Learned estimates of DFT results for known or invented materials (not calculations):

Calculations on the (001) surface of MgAs (Pbca) (from the bulk band edges) with ML-HSE06 hybrid DFT yield a VBM depth below vacuum of 4.8 eV.

Calculations on the (001) facet of NaSr2NH2 (Pnma, No. 62) (from the bulk band edges) with ML-HSE06 hybrid DFT yield a VBM depth below vacuum of 3.7 eV.

With ML-r²SCAN+U, we obtain for the (11-1) surface of CdPtO2(OH)2 (C2/c) (from the bulk band edges) a VBM depth below vacuum of 5.9 eV.

With ML-HSE06 hybrid DFT, we obtain for the (0001) facet of LiAl2O3F (R-3m, No. 166) (from the bulk band edges) a VBM depth below vacuum of 7.6 eV.

With ML-HSE06 hybrid DFT, we obtain for the (010) surface of Li2SO4 (Fddd) (from the bulk band edges) a VBM depth below vacuum of 8.8 eV.

With ML-HSE06 hybrid DFT, we obtain for the (100) facet of Cu2BaO3 (Pmmn, No. 59) (from the bulk band edges) a VBM depth below vacuum of 4.8 eV.

Calculations on the (01-16) facet of Mo(PO4)2 (P-3m1, No. 164) (from the bulk band edges) with ML-HSE06 hybrid DFT yield a VBM depth below vacuum of 9.8 eV.

With ML-HSE06 hybrid DFT, we obtain for the (001) facet of Ca7CdO8 (P4/mmm, No. 123) (from the bulk band edges) a VBM depth below vacuum of 4.7 eV.

Calculations on the (10-12) surface of LaZrSbO6 (P-31c) (from the bulk band edges) with ML-HSE06 hybrid DFT yield a VBM depth below vacuum of 8.1 eV.

Calculations on the (110) surface of CsTbSiTe4Se3 (P212121) (from the bulk band edges) with ML-r²SCAN+rVV10 (remark: 4f levels left out) yield a VBM depth below vacuum of 5.3 eV.

With ML-r2SCAN meta-GGA, we obtain for the (20-1) facet of CaBiIrSe2 (Cm, No. 8) (from the bulk band edges) a VBM depth below vacuum of 4.3 eV.

With ML-r2SCAN meta-GGA, we obtain for the (11-20) facet of BeSe (beryllium selenide) (R3m, No. 160) (from the bulk band edges) a VBM depth below vacuum of 6.1 eV.

With ML-HSE06 hybrid DFT, we obtain for the (120) facet of Sb9VO25 (I-4, No. 82) (from the bulk band edges) a VBM depth below vacuum of 9.2 eV.

With ML-HSE06 hybrid DFT, we obtain for the (011) facet of AgTa3O8 (Ibam, No. 72) (from the bulk band edges) a VBM depth below vacuum of 8.2 eV.

Calculations on the (001) surface of Ba3MnSb2S9 (C2/c) (from the bulk band edges) with ML-HSE06 hybrid DFT yield a VBM depth below vacuum of 5.5 eV.

With ML-HSE06 hybrid DFT, we obtain for the (21-30) surface of ZnTe (P63mc) (from the bulk band edges) a VBM depth below vacuum of 5.6 eV.

With ML-r2SCAN meta-GGA, we obtain for the (10-1) facet of Mg3TiO5 (P21, No. 4) (from the bulk band edges) a VBM depth below vacuum of 6.0 eV.

With ML-HSE06 hybrid DFT, we obtain for the (100) facet of BiAsO4 (bismuth arsenate) (C2/c, No. 15) (from the bulk band edges) a VBM depth below vacuum of 6.8 eV.

Calculations on the (010) facet of K2HfN2 (C2/m, No. 12) (from the bulk band edges) with ML-r2SCAN meta-GGA yield a VBM depth below vacuum of 2.2 eV.

With ML-r²SCAN+rVV10, we obtain for the (301) facet of CaAl4CdGe2S4 (I-42d, No. 122) (from the bulk band edges) a VBM depth below vacuum of 5.1 eV.

Calculations on the (30-1) surface of C8H7CoO9 (P1) (from the bulk band edges) with ML-HSE06 hybrid DFT yield a VBM depth below vacuum of 6.5 eV.

With ML-HSE06 hybrid DFT, we obtain for the (211) facet of FrClF3 (I4/mmm, No. 139) (from the bulk band edges) a VBM depth below vacuum of 7.9 eV.

With ML-r2SCAN meta-GGA, we obtain for the (010) facet of NaAlTeS (Cc, No. 9) (from the bulk band edges) a VBM depth below vacuum of 5.7 eV.

With ML-r²SCAN+rVV10, we obtain for the (0001) facet of Mg5TeSe4 (P3m1, No. 156) (from the bulk band edges) a VBM depth below vacuum of 5.6 eV.

Calculations on the (001) facet of SrNi2O3 (Cmmm, No. 65) (from the bulk band edges) with ML-HSE06 hybrid DFT yield a VBM depth below vacuum of 2.8 eV.

With ML-HSE06 hybrid DFT, we obtain for the (001) facet of HgCdO2 (C2/m, No. 12) (from the bulk band edges) a VBM depth below vacuum of 6.1 eV.

With ML-r2SCAN meta-GGA, we obtain for the (001) facet of FrAuNpTe3 (Cmcm, No. 63) (from the bulk band edges) a VBM depth below vacuum of 4.5 eV.

Calculations on the (116) surface of NdAlO3 (I-4m2) (from the bulk band edges) with ML-HSE06 hybrid DFT (remark: 4f levels left out) yield a VBM depth below vacuum of 7.4 eV.

Calculations on the (010) surface of ScMgB5O10 (P21/c) (from the bulk band edges) with ML-r2SCAN meta-GGA yield a VBM depth below vacuum of 7.9 eV.

With ML-r2SCAN meta-GGA, we obtain for the (101) surface of Na2LiRhO4 (P2/m) (from the bulk band edges) a VBM depth below vacuum of 4.0 eV.

Calculations on the (10-1) facet of C6H12CdMnO12 (C2/c, No. 15) (from the bulk band edges) with ML-HSE06 hybrid DFT yield a VBM depth below vacuum of 6.3 eV.

Calculations on the (010) facet of Cd2SnGeN4 (Pc, No. 7) (from the bulk band edges) with ML-r2SCAN meta-GGA yield a VBM depth below vacuum of 5.5 eV.